{"compound": "NaScTe2", "space_group": "R-3m", "method": "ML-r2SCAN", "ionic permittivity": 8.5}
{"compound": "GaSb3O6", "space_group": "P-1", "method": "ML-r²SCAN+U", "ionic permittivity": 9.7}